Estimates, from a fitted model

Columns: ML-estimated formation enthalpy [eV atom⁻¹]; ML-estimated bulk modulus [GPa]; ML-estimated Young's modulus [GPa]
trigonal Al1 H4 N1 O8 Te2 (P321, #150) | -1.34, 36, 55
hexagonal Lu2 Pd1 (P6222, #180) | -0.70, 80, 65
orthorhombic C1 Nd4 O4 (Cmc21, #36) | -2.94, 110, 130
Ga1 H6 Na3 | -0.18, 19, 32
triclinic O11 Pb3 Te4 (P-1, #2) | -1.21, 39, 49
rhombohedral Cd1 F3 (R-3, #148) | -1.93, 24, 38
Ba1 F6 Mo1 | -3.27, 42, 54
I1 O1 Tb1 | -3.00, 41, 58
V2Bi5 | -0.02, 47, 56
Gd1 Nb2 | -0.02, 90, 75
Gd0.9Al0.1CoO2.968 | -2.61, 190, 240
Ge3 H2 Na2 O10 Ti1 | -2.05, 60, 80
BaO6 | -0.81, 24, 28
AgCs0.03Rb0.97O4 | -0.61, 24, 27
HoZn0.3Mn0.7O2.968 | -2.99, 180, 180
Be3 Yb1 | -0.09, 90, 140
La0.25Ce0.75Te1.85 | -1.55, 56, 70
strontium nitride (Sr3N2) | -0.70, 61, 69
V0.87Nb0.13 | -0.05, 160, 100
Al2 Br3 Cs3 Ho2 O15 | -1.82, 40, 58
Cl2 O3 Se1 | -0.42, 9, 15
AlN0.999O0.001 | -1.65, 210, 320
Cl7 Cs1 P2 | -1.12, 9, 12
Br1 Cs1 F2 | -1.86, 14, 18
Br2 Cl2 Cu1 Zn1 | -0.96, 16, 21
H2 O5 W1 Zn1 | -1.72, 57, 75
CoTe1.5045S0.2655 | -0.29, 80, 100
Fe1 Ni7 | -0.08, 190, 220
Al3ClO4 | -3.20, 120, 180
cubic Er1 Sr1 (Pm-3m, #221) | 0.02, 23, 29
Al4 Ni1 | -0.32, 110, 140
Ga2TiO5 (Pnnm) | -2.60, 160, 210